Output of a DFT surrogate.

With ML-r²SCAN+rVV10, we obtain for the B6 O11 Sr2(1-10) surface (P-1, triclinic) a VBM depth below vacuum of 6.3 eV.
With ML-r²SCAN, we obtain for the Ba2 Ga1 O6 Ta1(0001) surface (P-3m1, trigonal) a VBM depth below vacuum of 4.6 eV.
With ML-r²SCAN+rVV10, we obtain for the (201) surface of Ca3Zn2Br2N2 (C2/m) a VBM depth below vacuum of 3.7 eV.
With ML-r²SCAN+rVV10, we obtain for the F4 Ga1 Tl1(001) surface (Pnna, orthorhombic) a VBM depth below vacuum of 6.6 eV.